Estimated by a model fitted to DFT

formula & theory & remark & work of separation [J/m²] \\
\hline
Al3Sc(111) on SnO2-ended BaSnO3(001) (cubic perovskite structure) & ML-r2SCAN+rVV10 & this method failed a lab check: a work of adhesion's change between two substrates & 2.19 \\
BeTe(100) with a Zn(0001) overlayer & ML-r2SCAN+rVV10 & this method failed a lab check: work of separation & 0.7 \\
AlP(100) with a HfMo2(100) overlayer & ML-r2SCAN+rVV10 & this method failed a lab check: work of separation & 4.46 \\
Im-3m Mo(110) on Fm-3m ScAs(100) & ML-r2SCAN+rVV10 & - & 2.7 \\
TiS3(10-1) with a ScGe2(021) overlayer & ML-r2SCAN+rVV10 & this method failed a lab check: work of separation & 0.68 \\
P-3m1 TiTe2(0001) on Cmcm TaB(010) & ML-r2SCAN+rVV10 & - & 2.23 \\
P6/mmm LaCu2(10-11) on P4/nmm LaOF(100) & ML-r2SCAN+rVV10 & this method failed a lab check: work of separation & 1.25 \\
AlInN2(010) [wurtzite (10-10)] with a NiBr2(0001) overlayer & ML-r2SCAN+rVV10 & - & 0.41 \\